Within ML-r2SCAN+D3, amorphous Ge25As33Te11Se31 (remark: a learned potential made the glass) is found to have an estimated Eg excluding tail states of 1.3 eV.

Nd2Mo2O7 (space group I41/a) was studied in ML-r2SCAN+U, where its effective mass of holes equals 1.9 m_0.

Within ML-HSE06, NaNb3Mo2O14 (space group R32, No. 155) is found to have a formation energy from the elements of -2.3 eV per atom.

Within ML-HSE06 + spin-orbit coupling, a Cd0.625Zn0.375Se/In0.5Al0.1875Ga0.3125As heterostructure, pseudomorphic on GaSb(001) (remark: this method failed a lab check) is found to have a CBO (In0.5Al0.1875Ga0.3125As relative to Zn0.375Cd0.625Se) of -0.1 eV.